KTl2BS3 (P2_1/m), T/K = 300 by ML-r2SCAN+rVV10 -> lattice thermal conductivity without isotope scattering 0.4 W/m-K
SrSiTeO6 (P312) by ML-r²SCAN -> direction-averaged phonon thermal conductivity of the isotopically pure crystal at 300 K from the Boltzmann transport equation with r2SCAN 11 W/m-K